Formula  Space group  System  Method  Remark  Result
Ba$_{7}$RaTi$_{8}$N$_{16}$(001) surface  P1, triclinic  from the bulk band edges  ML-HSE  -  IP 2.3 eV
Na(100) [Im$\bar{3}$m] deposited on CaPtO$_{3}$(011) [Cmcm]  -  -  ML-r2SCAN+rVV10 with HSE06 band edges  this method failed a lab check  n-type SBH 1.4 eV
arsenene monolayer contacted by AuIn$_{2}$(111)  -  -  ML-r2SCAN+rVV10 with HSE06 band edges  this method failed a lab check  n-type SBH 0.7 eV
La$_{5}$SeS$_{5}$  C2/m, monoclinic  -  ML-r²SCAN  -  predicted E$_{g}$ 0.0 eV
glassy Si$_{0.66}$Al$_{0.26}$La$_{0.08}$O$_{0.468}$N$_{0.908}$  -  -  ML-r2SCAN with HSE06's shift  a learned potential made the glass; this method failed a lab check  predicted E$_{Tauc}$ 4.8 eV
PbS(100) [Fm$\bar{3}$m]/GaAsO$_{4}$(01$\bar{1}$2) [P3$_{1}$21] heterointerface  -  -  ML-r2SCAN+rVV10 with HSE06 band edges  -  valence band lineup (film measured from the substrate) 3.8 eV
glassy Al$_{0.82}$Si$_{0.18}$O$_{1.341}$N$_{0.166}$  -  -  ML-r²SCAN  a learned potential made the glass  dielectric constant κ (static) 8
In$_{3}$Ga$_{4}$Fe$_{7}$Sn$_{9}$  P4mm, tetragonal  -  ML-r²SCAN  -  ΔE$_{f}$ 0.1 eV per atom